# Surrogate-model predictions for known or invented materials (not calculations)

Crystal	Space group	Functional	Remark	Result
Ba3O2Te(210)	#139	ML-r2SCAN	-	surface formation energy 0.41 J/m2
largely disordered W3Zr/a-HfO2 interface, with 4.5 O/nm² at the interface	-	ML-r2SCAN	a learned potential made the glass; this method failed a lab check	metal gate effective work function 3.89 eV